Properties predicted by machine learning (not first-principles results).

ML-r2SCAN run on rhombohedral Pb₅Re₄MnO₁₅ (R3c, No. 161) finished: K0 = 114 GPa